Approximate values: calculated results with some random noise added.

When the Sr-Zr pair (Sr$_{\mathrm{Hf}}$–Zr$_{\mathrm{Hf}}$) in monoclinic hafnium oxide is treated with approximate HSE06, the binding energy (positive if they attract) (Sr_Hf(-2) + Zr_Hf(0) → Sr_Hf–Zr_Hf(-2)) is about 0.28 eV.
If you need the binding energy (positive if they attract) (between neutral defects) for the Mg-Sc pair (Mg$_{\mathrm{Al}}$–Sc$_{\mathrm{Al}}$) in wurtzite aluminum nitride, approximate HSE06 gives 0.0 eV.
Within the approximate HSE06 approximation, the binding energy (positive if they attract) (between neutral defects) for the C-H pair (C$_{\mathrm{Si}}$–H$_{\mathrm{i}}$) in 4H-silicon carbide (P6$_3$mc) takes the value about 2.2 eV.
For the electron barrier for I4/m Ti5Te4(100) on I-43d Sc4C3(110) (remark: this method failed a lab check: a barrier's change between two metals on one substrate), the approximate r2SCAN+rVV10 with HSE06 band edges value is 0.93 eV.
For the shift of the electron barrier for the Sb dopant occupying void site 2, surrounded by 2 Ti and 7 Si atoms, in the film of amorphous-Ti$_{0.50}$Si$_{0.50}$-on-Si contact sample 10, the approximate r2SCAN (VASP, relaxed, spin orbit: False) value is about 0.0 eV.
For the N-Ti pair (N$_{\mathrm{O}}$–Ti$_{\mathrm{Zr}}$) in m-zirconia (remark: N_O–Ti_Zr(+5) may not be converged), the metastable transition level above valence band (+6/+5) expected from approximate HSE06 is about 0.57 eV.
Property: partition energy (inside Si0.5Ge0.5 less inside Ge); system: the Si$_{0.5}$Ge$_{0.5}$/Ge(001) heterojunction with Li incorporated interstitially at the interface (1.55×10¹⁴ cm⁻²) (remark: the alloy is an ordered stand-in); approximate r2SCAN value: about -0.07 eV.
